Estimates, from a fitted model

# ML-estimated lattice component of the thermal conductivity [W/(m K)]; ML-estimated formation enthalpy [eV/atom]
BeTi(NiSb)2, 5.6 -0.54
Sc2DyCu (No. 129), 3.32 -0.18
Ni$_5$CdS, 4.72 -0.20
Cs$_2$SnS$_3$, 0.66 -1.2
Ca$_3$GaSb$_3$, 1.29 -0.9
AlC$_{0.1}$N$_{0.9}$, 85 -1.5
LuRuSb, 4.63 -0.75
Ca$_2$ZnBi$_2$, 1.17 -0.71